A fitted model's guesses for known or invented materials (not simulated directly):

Crystal  Method  Remark  Barrier height ΦBn [eV]
RhSi–3C-SiC(110) interface  ML-r2SCAN with HSE06 band edges  this method failed a lab check  0.62
Cr3Si–AlGaN2(000-1) interface  ML-r2SCAN with HSE06 band edges  this method failed a lab check  1.57
ScNi on α-Ga2O3(11-20)  ML-r2SCAN with HSE06 band edges  this method failed a lab check  0.22
Hf3Rh5–AlSb(110) interface  ML-r2SCAN with HSE06 band edges  this method failed a lab check  0.93
LaSe on AlN(000-1)  ML-r2SCAN with HSE06 band edges  this method failed a lab check  2.96
Gd5Si3–GaN(10-10) interface  ML-r2SCAN with HSE06 band edges  this method failed a lab check; 4f levels left out  0.79
HfAl3–GaN(000-1) interface  ML-r2SCAN with HSE06 band edges  this method failed a lab check  0.51
ScNi2Ga–ZnO(0001) interface  ML-r2SCAN with HSE06 band edges  this method failed a lab check  -0.81
HfN–O-terminated diamond(110) interface  ML-r2SCAN with HSE06 band edges  this method failed a lab check  3.91
Zr2Cu–Ge(111) interface  ML-r2SCAN with HSE06 band edges  this method failed a lab check  0.47
YGe–BAs(110) interface  ML-r2SCAN with HSE06 band edges  this method failed a lab check  1.55
Ta–AlGaN2(10-10) interface  ML-r2SCAN with HSE06 band edges  this method failed a lab check  1.47
La3In–InP(100) interface  ML-r2SCAN with HSE06 band edges  this method failed a lab check  -0.05
TaN–β-Ga2O3(010) interface  ML-r2SCAN with HSE06 band edges  this method failed a lab check  0.19
TiAl–6H-SiC(0001) interface  ML-r2SCAN with HSE06 band edges  this method failed a lab check  0.67
CaAu5 on AlGaN2(000-1)  ML-r2SCAN with HSE06 band edges  this method failed a lab check  2.05
PdBi2–ZnTe(001) interface  ML-r2SCAN with HSE06 band edges  this method failed a lab check  1.33
TaPd3–diamond(110) interface  ML-r2SCAN with HSE06 band edges  this method failed a lab check  4.27
Zn on 6H-SiC(0001)  ML-r2SCAN with HSE06 band edges  this method failed a lab check  1.17
W2B on β-Ga2O3(010)  ML-r2SCAN with HSE06 band edges  this method failed a lab check  0.43
NbRh–BAs(001) interface  ML-r2SCAN with HSE06 band edges  this method failed a lab check  1.30
TiSi2–ZnO(10-10) interface  ML-r2SCAN with HSE06 band edges  this method failed a lab check  -0.22
Zr2Si–AlGaN2(000-1) interface  ML-r2SCAN with HSE06 band edges  this method failed a lab check  1.62
Pd–Ge(111) interface  ML-r2SCAN with HSE06 band edges  this method failed a lab check  0.65
ZrRuSi–InAlAs2(001) interface  ML-r2SCAN with HSE06 band edges  this method failed a lab check  0.55
YIr2–β-Ga2O3(-201) interface  ML-r2SCAN with HSE06 band edges  this method failed a lab check  0.01
Ta2Ni–InAlAs2(110) interface  ML-r2SCAN with HSE06 band edges  this method failed a lab check  0.50
Rh3Se8–β-Ga2O3(100) interface  ML-r2SCAN with HSE06 band edges  this method failed a lab check  1.42
Ni2P–O-terminated diamond(100) interface  ML-r2SCAN with HSE06 band edges  this method failed a lab check  3.01
TiTe–Si(100) interface  ML-r2SCAN with HSE06 band edges  this method failed a lab check  0.33
LaSi2–β-Ga2O3(001) interface  ML-r2SCAN with HSE06 band edges  this method failed a lab check  -0.08
Ni3Sb–β-Ga2O3(100) interface  ML-r2SCAN with HSE06 band edges  this method failed a lab check  0.55